{"compound": "F-43m YNiBi(110) on I-43m Li3NbO4(110)", "method": "ML-r2SCAN+rVV10 with HSE06 band edges", "barrier height for holes going from YNiBi to Li3NbO4 [eV]": 4.71}
{"compound": "1L-ZrS3 on an In(101) electrode", "method": "ML-r2SCAN+rVV10 with HSE06 band edges", "remark": "this method failed a lab check", "electron injection barrier [eV]": 0.04}
{"compound": "ZrTi2Si", "space_group": "I4/mmm", "method": "ML-r2SCAN", "ρ(300 K) [μΩ-cm]": 60}
{"compound": "Ca6MnSn2", "space_group": "P-62m", "method": "ML-r2SCAN", "plasma frequency [eV]": 1.58}
{"compound": "melt-quenched amorphous barium silicon aluminum oxide (Si/(Ba+Si+Al) = 0.4, Al/(Ba+Si+Al) = 0.11)", "method": "ML-r2SCAN", "remark": "a learned potential made the glass", "static relative permittivity": 10.9}
{"compound": "Au4Sn3Bi", "space_group": "P-62m", "system": "(10-11) surface", "method": "ML-r2SCAN", "E_surf [J m⁻²]": 0.57}
{"compound": "Sr2ZnSiPS8", "space_group": "P31", "method": "ML-HSE06", "estimated E_gap [eV]": 2.99}
{"compound": "carbon", "space_group": "P63/mmc", "system": "Mo as a dilute alloying solute", "method": "ML-r2SCAN+rVV10", "solution energy referenced to the solute's elemental chemical potential [eV]": 4.74}
{"compound": "ordered CuGa0.5Al0.5SeS", "space_group": "C2", "system": "Mg(Cu) center, under the most favorable growth conditions for the defect", "method": "ML-r2SCAN with HSE06 band edges", "remark": "further charges may be stable", "formation energy with the Fermi level at midgap [eV]": 0.69}
{"compound": "Mg4Al2O7", "space_group": "C2", "method": "ML-r2SCAN", "incompressibility [GPa]": 166}
{"compound": "F-43m GaN(110) on F-43m DyNiSb(110)", "method": "ML-r2SCAN+rVV10 with HSE06 band edges", "remark": "4f levels left out", "barrier height for holes going from GaN to DyNiSb [eV]": -2.02}
{"compound": "ScGa/Cd2SeTe(001) Schottky contact", "method": "ML-r2SCAN with HSE06 band edges", "remark": "this method failed a lab check", "electron injection barrier [eV]": -0.15}
{"compound": "amorphous Ge42Si23Se35", "method": "ML-r2SCAN", "remark": "a learned potential made the glass", "static relative permittivity": 15.2}
{"compound": "hexagonal Hf(0001) contact to tetragonal SrO2(001)", "method": "ML-r2SCAN+rVV10 with HSE06 band edges", "remark": "this method failed a lab check", "electron injection barrier [eV]": 2.12}
{"compound": "Ni2P/AlN(10-10) Schottky contact", "method": "ML-r2SCAN", "interface energy per unit area [J m⁻²]": 1.86}
{"compound": "melt-quenched amorphous Te-S-Si (36 at.% S and 6 at.% Si, balance Te)", "method": "ML-r2SCAN with HSE06's shift", "remark": "a learned potential made the glass; this method failed a lab check", "estimated optical band gap Eg from the Tauc plot [eV]": 0.66}